Calculated results with some random noise added

We ran approximate hybrid DFT (HSE06) on a vacancy on the germanium sublattice paired with silicon-site boron in zincblende Si0.5Ge0.5 (alloy with ordered site occupancy) (remark: B_Si–v_Ge(0) can rearrange into a lower defect; B_Si–v_Ge(-1) can rearrange into a lower defect) and found that its (−1/0) level's depth below the conduction band minimum is 0.4 eV.
We ran approximate DFT (r2SCAN) on vacancy-assisted diffusion of substitutional zirconium on aluminum sites in θ-aluminum(III) oxide (space group C2/m) (q=-2) and found that its migration barrier along [0 1 0] is 2.81 eV.
When In on Ga's site next to Zn on Ga's site in wurtzite GaN (space group P63mc) is calculated with approximate hybrid DFT (HSE06), the pair binding energy for neutral defects (positive = bound) is -0.47 eV.
We ran approximate hybrid DFT (HSE06) on hafnium-site yttrium paired with hafnium-site scandium in monoclinic hafnium(IV) oxide (space group P2_1/c) (remark: the host may rearrange around Sc_Hf–Y_Hf(+1); the host may rearrange around Sc_Hf(+1)) and found that its pair binding energy for (Sc_Hf-Y_Hf)^• formed from Sc_Hf^• + Y_Hf^× (positive = bound) is 1.45 eV.
When gallium-site silicon paired with gallium-site iron in monoclinic gallium sesquioxide is calculated with approximate hybrid DFT (HSE06), the pair binding energy for (Fe_Ga-Si_Ga)^× formed from Fe_Ga′ + Si_Ga^• (positive = bound) is 0.72 eV.
When zinc-site aluminum paired with zinc-site aluminum in zinc monoselenide is calculated with approximate hybrid DFT (HSE06) (remark: at or just beyond a band edge in HSE06), the (0/+2) level's depth below the conduction band minimum is -0.19 eV.
When hydrogen in an interstitial position paired with hafnium-site scandium in ordered Hf0.5Zr0.5O2 (space group Pc) (alloy with ordered site occupancy) is calculated with approximate hybrid DFT (HSE06), the pair binding energy for (Sc_Hf-H_i)′′ formed from Sc_Hf′ + H_i′ (positive = bound) is -0.05 eV.
When carbon-site phosphorus paired with carbon-site nitrogen in 4H-carborundum is calculated with approximate hybrid DFT (HSE06), the pair binding energy for (N_C-P_C)^× formed from N_C^• + P_C^• + 2 e⁻ (positive = bound) is 0.73 eV.
We ran approximate hybrid DFT (HSE06) on zirconium-site scandium paired with zirconium-site germanium in monoclinic zirconium(IV) oxide and found that its pair binding energy for (Ge_Zr-Sc_Zr)′′′ formed from Ge_Zr′′ + Sc_Zr′ (positive = bound) is -0.04 eV.
We ran approximate DFT (r2SCAN) on migration of the germanium interstitial in zincblende boron monoarsenide (space group F-43m) (q=0) and found that its three-dimensional migration energy is 2.61 eV.
When lanthanum-site yttrium paired with oxygen-site nitrogen in hexagonal lanthanum sesquioxide is calculated with approximate hybrid DFT (HSE06), the pair binding energy for neutral defects (positive = bound) is -0.45 eV.
We ran approximate hybrid DFT (HSE06) on indium-site tin paired with indium-site cadmium in indium monophosphide and found that its pair binding energy for neutral defects (positive = bound) is 2.27 eV.
When nitrogen-site oxygen paired with silicon-site magnesium in beta-trisilicon tetranitride is calculated with approximate hybrid DFT (HSE06) (remark: the host may rearrange around Mg_Si–O_N(-3); the host may rearrange around O_N(-1)), the pair binding energy for (Mg_Si-O_N)′′′ formed from Mg_Si′′ + O_N′ (positive = bound) is -0.03 eV.
When Ar migration by the interstitial mechanism in MoS2 (space group P63/mmc) (bulk 2H, charge 0) is calculated with approximate DFT (r2SCAN) (remark: r2SCAN's barrier changed by -0.35 eV from the smaller supercell to the larger, so it may not be converged in the cell's size), the migration barrier in the (0 0 1) plane is 1.7 eV.
When nitrogen-site carbon paired with nitrogen-site carbon in sinoite (disilicon dinitride oxide) is calculated with approximate hybrid DFT (HSE06), the (−1/0) level relative to the valence band maximum is 2.37 eV.
We ran approximate hybrid DFT (HSE06) on aluminum-site silicon paired with aluminum-site magnesium in aluminium nitride and found that its pair binding energy for (Mg_Al-Si_Al)^• formed from Mg_Al^× + Si_Al^• (positive = bound) is 0.4 eV.